Calculated results with some random noise added

polar orthorhombic HfO2, Mg-on-Hf substitution immediately neighbouring one Sc atom in place of a host Hf atom | approximate HSE06 (remark: the host may rearrange around Mg_Hf–Sc_Hf(+1); the host may rearrange around Mg_Hf(+1)) | binding energy (attraction positive) for Mg_Hf(+1) + Sc_Hf(0) → Mg_Hf–Sc_Hf(+1) 0.68 eV